Estimated by a model fitted to DFT

According to ML-estimated r²SCAN+rVV10, aluminum diboride (10-12)/ruthenium aluminide (111) has an interface separation energy of 5.28 J m-2.
At the ML-estimated r²SCAN+rVV10 level, P63/mmc WB2(0001) on Pm-3n Nb3Pt(110) shows an interface separation energy of 5.18 J m-2.
At the ML-estimated r²SCAN+rVV10 level, bismuth(01-12)/Te₂SO₇(110) (remark: this method failed a lab check: work of separation) shows an interface separation energy of 0.32 J m-2.
According to ML-estimated r²SCAN+rVV10, FeNi₃(100)/niobium digermanide (10-10) has an interface separation energy of 3.91 J m-2.
At the ML-estimated r²SCAN+rVV10 level, lanthanum vanadate (010)/trigonal praseodymium(III) oxide (0001) shows an interface separation energy of 1.1 J m-2.
At the ML-estimated r²SCAN+rVV10 level, molybdenum monocarbide (10-10)/Ti₂AlN(0001) shows an interface separation energy of 6.49 J m-2.
At the ML-estimated r²SCAN+rVV10 level, sodium bromide (100)/cadmium oxide (100) shows an interface separation energy of 0.39 J m-2.
At the ML-estimated r²SCAN+rVV10 level, nickel nitride (0001)/dimolybdenum boride (001) shows an interface separation energy of 5.02 J m-2.
At the ML-estimated r²SCAN+rVV10 level, ThRh₃(110)/trititanium aluminide (0001) shows an interface separation energy of 5.18 J m-2.
At the ML-estimated r²SCAN+rVV10 level, antimony(0001)/molybdenum trioxide (100) (remark: this method failed a lab check: work of separation) shows an interface separation energy of 0.37 J m-2.
According to ML-estimated r²SCAN+rVV10, YMg(100)/LuRh₂(110) has an interface separation energy of 3.93 J m-2.
According to ML-estimated r²SCAN+rVV10, P4/nmm ZrSiSe(001) on I-4 ZnIn2Se4(001) (remark: this method failed a lab check: work of separation) has an interface separation energy of 0.32 J m-2.